None of the values below was calculated or measured; each is a machine-learned estimate of what the named method would yield. Some random noise has been added.

Estimated trapping energy (energy released when the neutral cluster binds one more neutral interstitial) for the complex formed when one F atom in an interstitial position joins the S2V cluster in Ge (ML-predicted HSE06): 1.69 eV.
The ML-predicted r2SCAN interface segregation energy for a single Al interstitial located at the Si(001)/WB (relaxed from COD 9008954) boundary (remark: an idealized interface) is -2.7 eV.
For the interface between CuZn(110) and WSi2(001) (molybdenum disilicide structure) containing 8.1 atoms of N per square nanometre (remark: this method has passed no lab check, and failed one on pairs that react), the ML-predicted r2SCAN+rVV10 relaxed work of adhesion is 1.9 J/m2.
For the Ta interstitial immediately neighbouring substitutional Si on the Al site in LaAlO3 (R-3c), the neutral-state binding energy expected from ML-predicted HSE06 is 0.6 eV.
This section concerns the first-neighbour pair formed by the Zn_i defect and Li at an interstitial site in silicon, whose neutral binding energy (referenced to the two isolated neutral defects, positive if pairing is favoured) in ML-predicted HSE06 is 1.0 eV.
Evaluating the work of separation (relaxed, with the impurity staying on whichever surface gives the lower energy) for a layer of Pt3Sn(111) on a substrate of rutile-type MgF2(101) with Mg impurities at 3.0e14 cm⁻² sandwiched between them (remark: not checked against measurements) with ML-predicted r2SCAN gives 0.8 J/m2.
Going by ML-predicted r2SCAN, the best-site segregation energy (interface minus semiconductor interior) for the Be_Ge substitutional defect at the interface between Lu3Si5 and Ge(110) (remark: an idealized interface) should be about -0.7 eV.
In ML-predicted r2SCAN, the bulk-to-interface segregation energy associated with the Zr (hcp)/Si(111) interface with an interstitial Ti atom (remark: an idealized interface) is -2.6 eV.
For the binding energy (cost of moving the two defects far apart, all species neutral) of a single Si atom replacing Sb with the Ca-on-Ga substitution as its nearest neighbour in GaSb (F-43m), ML-predicted HSE06 yields about 0.3 eV.
The predicted work of separation (relaxed separated slabs minus the joined interface, per unit area, with the impurity on its preferred side) for Sr(001) on orthorhombic perovskite-type LaScO3(100) with Cr at 2.12 monolayer coverage between them (remark: this method failed a lab check: a work of adhesion's change between two substrates), using ML-predicted r2SCAN+rVV10, is 1.4 J/m².
